Values estimated by a neural network for known or invented materials (not simulated directly)

Calculations on amorphous Cu74Ti26 oxide with ML-r2SCAN meta-GGA (remark: a learned potential made the glass) yield a static k value of 18.5.